Learned estimates of DFT results for known or invented materials (not simulated directly)

compound, space group, functional, G [GPa]
Sc2GeS5, Cm, ML-r2SCAN+rVV10, 22.7
ZrNbCr2Ni3, Pmmn, ML-r2SCAN+rVV10, 71